Estimates, from a fitted model

ML-estimated formation energy [eV/atom]
Tl4CuReH4N2O4 | -0.60
LaS₃ | -1.7
SnAg2Se4Ni | -0.28
AlIO₄ | -1.6
monoclinic La₅P₈ (C2/m, no. 12) | -1.4
VPO | -1.7
Ga₃V | -0.18
Nb₃.₉Ge₀.₁ | -0.06
TmRhO₃ | -2.5
Li4H6Se2O11 | -1.4
Li₁₂YbCo₂SCl₁₇ | -1.9
Y₄FeSi₂BiO₁₃ | -3.1
TiMn₄ | -0.19
Rb₄HgI₆ | -1.3
Y₂PRhI₃Cl₃ | -1.6
YbSc₂GaSeO₅ | -3.1